P213 CoSi(110) on R-3m MoB2(10-11), fit 3 by ML-r²SCAN+rVV10 (remark: this method failed a lab check) → interface separation energy 3.64 J/m^2
P42/mnm GeO2(110)/Fm-3m AlN(100) junction by ML-r²SCAN+rVV10 (remark: this method failed a lab check) → interface separation energy 1.08 J/m^2